ML-r²SCAN gives orthorhombic AgAlSeO [I212121, orthorhombic] a highest longitudinal piezoelectric constant e of 0.31 C m⁻². ML-r2SCAN and HSE06 gives hexagonal Ce3FeGaS7 [P63, hexagonal] a highest longitudinal piezoelectric constant e of 1.48 C m⁻².